Estimates, from a fitted model

Columns: ML-estimated heat conductivity [W/(m K)]; ML-estimated average atomic volume [Å³]; ML-estimated Vickers hardness H_V [HV]; ML-estimated CTE [10⁻⁶ K⁻¹]
Cu0.5625Rb0.1875Ag0.2InTe2 1.05 31 170 11.7
KCo1.22Cr0.78S4 1.87 21 293 19.4
Sm6Eu3Co5O21 3.57 12.1 1071 9.1
MgGeAs2 8.4 24 565 5.2
Li2SiS3 4.29 19.3 264 13.5
GdPRu 11.0 18.1 660 9.3
Ba3Lu2B4O12 2.54 13.4 657 10.7
YbAgTe2 0.80 28 126 16.0
Ca3.7Lu0.3Bi3 0.80 32 163 17.8
EuBr3 (P63/m) 1.14 30 91 24.0
CdBr 1.11 29 42.1 38.0
Tb0.05Al0.95N 14.7 10.8 1781 4.4
NaBSe2 2.26 23 161 25.1
Er2Gd2Lu2Si6O21 3.26 12.8 906 3.5
Sm2.2Si2Mg0.8 5.1 23 577 11.5
TlTa3F3Cl4 2.32 19.9 372 15.5
HoSiTe3 1.24 32 194 12.4
Tb2MgSc4Ge5 8.8 21 545 12.5
Sn3Si2Te6 0.68 31 129 14.9
Be3As2 16.2 14.3 616 11.1
tetragonal Cs9BiTe6 (I4/mcm) 0.431 49 71 32.5
K6SrTe5Ag2 0.73 37 76 28.2
CaS3Sn 1.25 22 225 14.2
Sm3Al5Te12 0.82 31 218 14.8